Estimates, from a fitted model

# ML-estimated fundamental band gap [electronvolts]; ML-estimated point of fusion [kelvins]; ML-estimated Debye temperature [K]; ML-estimated thermal conductivity [W/(m K)]; ML-estimated static dielectric constant
Sr0.6Te0.6Pb0.4Se0.35S0.05: 1.12 1364 184 0.494 31
TlAlCl3.85Br0.15: 5.31 482 135 0.52 7.9
IrTmO3: 1.80 2042 356 5.6 13
Ba2Ca0.97Ge0.03TeSe6: 1.57 1146 197 0.66 14
Cs1.9K0.1MnV4O12: 1.59 1182 305 1.56 11
Eu5P3S6O7: 2.37 1458 299 2.01 10
Ge0.43Mg0.57Se0.9S0.1: 1.93 1120 276 0.98 21
Cu2HgSi0.85Sn0.15Te4: 0.78 960 192 1.31 16
Tl2SrTa2O7: 3.03 1556 312 1.34 61
Ba3Be6Au5O16Cl: 2.50 1449 295 3.05 9
Rb2PtSe2: 1.62 1085 172 1.30 9
PrTa7O19: 4.22 1839 319 2.34 43
KGaGe3O8: 4.91 1473 384 2.77 7.7
Tl2GeCl6: 3.78 618 152 0.61 11
RbZrCO3F: 4.77 1345 346 1.90 14
Al1.84Sc0.16SiO5: 8.14 1935 861 7.7 7.7